Estimated by a model fitted to DFT

The Lu_Hf–S_O complex in ferroelectric orthorhombic HfO₂ was studied in ML-estimated HSE06, where its E_bind for Lu_Hf[-1] + S_O[+2] -> (Lu_Hf–S_O)[+1] (positive means attraction) equals 0.57 eV.
The Fᵢ–Nᵢ complex in diamond cubic Si (Fd3̄m) was studied in surrogate HSE06, where its E_bind for neutral defects (positive means attraction) equals 2.43 eV.
The In_Ga–W_Ga complex in wurtzite GaN was studied in ML-estimated HSE06, where its E_bind for In_Ga[0] + W_Ga[+3] -> (In_Ga–W_Ga)[+3] (positive means attraction) equals -0.02 eV.